Machine-learning estimates, not calculations

At the estimated r²SCAN+rVV10 level, Na(110) on TiSi-ended Ti5Si3(0001) (Mn5Si3 structure) (remark: this method has passed no lab check, and failed one on pairs that react) shows a separation work of 1.21 J m-2.
According to estimated r²SCAN+rVV10, Cmcm SrSn (010)/P-6m2 MoP (10-11) has an ideal work of separation (W_sep) of 1.57 J m-2.
According to estimated r²SCAN+rVV10, Pnma IrGe (001)/C2/m Y2Si2O7 (110) (remark: this method failed a lab check: work of separation) has an ideal work of separation (W_sep) of 1.09 J m-2.
At the estimated r²SCAN+rVV10 level, P63/mmc Nb2AlC (10-10)/F-43m ScAuSn (110) (remark: this method failed a lab check: work of separation) shows an ideal work of separation (W_sep) of 2.18 J m-2.
At the estimated r²SCAN+rVV10 level, P4/nbm BaAl2Te4 (100)/I4/mmm Rb2CaH4 (001) shows an ideal work of separation (W_sep) of 0.12 J m-2.
According to estimated r²SCAN+rVV10, P6/mmm TaB2 (0001)/Pm-3m NdCd (110) has an ideal work of separation (W_sep) of 3.36 J m-2.
At the estimated r²SCAN+rVV10 level, Fm-3m Au (110)/Fm-3m Rh (100) shows an ideal work of separation (W_sep) of 3.3 J m-2.
According to estimated r²SCAN+rVV10, Pm-3m MgPd(111) on F-43m CuI(111)B (remark: this method failed a lab check: work of separation) has an ideal work of separation (W_sep) of 1.19 J m-2.
At the estimated r²SCAN+rVV10 level, Pnma PtSi(101) on P63/mmc Re(10-10) shows an ideal work of separation (W_sep) of 3.76 J m-2.
According to estimated r²SCAN+rVV10, Pm-3m ZrRu (100)/R3m NiS (11-20) has an ideal work of separation (W_sep) of 3.51 J m-2.
According to estimated r²SCAN+rVV10, R-3m PtCoO2 (0001)/Pa-3 MgTe2 (100) (remark: this method failed a lab check: work of separation) has an ideal work of separation (W_sep) of 3 J m-2.
At the estimated r²SCAN+rVV10 level, P4/mmm FePt(100) on Pnma Rb2ZnCl4(001) (remark: this method failed a lab check: work of separation) shows an ideal work of separation (W_sep) of 0.77 J m-2.